Q: What does ML-r2SCAN give for amorphous As–Sb–Se–S (36 at.% As, 28 at.% Sb, 15 at.% Se and 21 at.% S) (remark: a learned potential made the glass)?
A: The static dielectric constant is 20.4.

Task: estimate the ML-r2SCAN result for amorphous YTaKOx (Y:Ta:K = 60:22:18) (remark: a learned potential made the glass).
Answer: static dielectric constant 16.9

Task: estimate the ML-r2SCAN result for amorphous ZrLuOx (Zr:Lu = 76:24) (remark: a learned potential made the glass).
Answer: static dielectric constant 21.7

Q: What does ML-r2SCAN give for amorphous Ag–P–Se (34 at.% Ag, 18 at.% P and 48 at.% Se) (remark: a learned potential made the glass)?
A: The static dielectric constant is 18.5.

Q: What does ML-r2SCAN give for amorphous HfScSiOx (Hf:Sc:Si = 37:34:29) (remark: a learned potential made the glass)?
A: The static dielectric constant is 13.6.

Q: What does ML-r2SCAN give for amorphous Ta–Se (24 at.% Ta and 76 at.% Se) (remark: a learned potential made the glass)?
A: The static dielectric constant is 14.3.

Q: What does ML-r2SCAN give for amorphous Ga45In32Zn23 oxide (remark: a learned potential made the glass)?
A: The static dielectric constant is 13.4.

Q: What does ML-r2SCAN give for amorphous SiCaBAlOx (Si:Ca:B:Al = 35:28:22:15) (remark: a learned potential made the glass)?
A: The static dielectric constant is 6.94.

Q: What does ML-r2SCAN give for amorphous Sn60Zr26Mg10In4 oxide (remark: a learned potential made the glass)?
A: The static dielectric constant is 16.1.

Task: estimate the ML-r2SCAN result for amorphous SnZrGaOx (Sn:Zr:Ga = 64:20:16) (remark: a learned potential made the glass).
Answer: static dielectric constant 15.4

Task: estimate the ML-r2SCAN result for amorphous Zn70Al30 oxide (remark: a learned potential made the glass).
Answer: static dielectric constant 10.8

Task: estimate the ML-r2SCAN result for amorphous AlYZrOx (Al:Y:Zr = 47:34:19) (remark: a learned potential made the glass).
Answer: static dielectric constant 15.0

Task: estimate the ML-r2SCAN result for amorphous GeBiSiOx (Ge:Bi:Si = 61:32:7) (remark: a learned potential made the glass).
Answer: static dielectric constant 11.5

Q: What does ML-r2SCAN give for amorphous SnGaOx (Sn:Ga = 66:34) (remark: a learned potential made the glass)?
A: The static dielectric constant is 13.8.

Q: What does ML-r2SCAN give for amorphous Si65Zr25Ca10 oxynitride with 11% N (remark: a learned potential made the glass)?
A: The static dielectric constant is 8.5.

Q: What does ML-r2SCAN give for amorphous P–O–H (61 at.% P, 31 at.% O and 8 at.% H, ρ = 2.243 g/cm³) (remark: a learned potential made the glass)?
A: The static dielectric constant is 10.4.

Task: estimate the ML-r2SCAN result for amorphous Sr69Ta23Zr8 oxide (remark: a learned potential made the glass).
Answer: static dielectric constant 14.6

Q: What does ML-r2SCAN give for amorphous ZrWSiYOx (Zr:W:Si:Y = 56:20:14:10) (remark: a learned potential made the glass)?
A: The static dielectric constant is 16.2.

Q: What does ML-r2SCAN give for amorphous CaHfZrOx (Ca:Hf:Zr = 74:23:3) (remark: a learned potential made the glass)?
A: The static dielectric constant is 15.1.

Task: estimate the ML-r2SCAN result for amorphous Si-Al-Zr-O-N (cation ratio Si:Al:Zr = 74:20:6, N/(N+O) = 0.74) (remark: a learned potential made the glass).
Answer: static dielectric constant 9.1

Task: estimate the ML-r2SCAN result for amorphous Zr67Ba26Nb7 oxide (remark: a learned potential made the glass).
Answer: static dielectric constant 19.6

Q: What does ML-r2SCAN give for amorphous Ca56Al32Se12 oxynitride with 43% N (remark: a learned potential made the glass)?
A: The static dielectric constant is 13.6.

Task: estimate the ML-r2SCAN result for amorphous TaTiHfOx (Ta:Ti:Hf = 41:35:24) (remark: a learned potential made the glass).
Answer: static dielectric constant 21.4

Task: estimate the ML-r2SCAN result for amorphous SnAlInOx (Sn:Al:In = 60:32:8) (remark: a learned potential made the glass).
Answer: static dielectric constant 13.1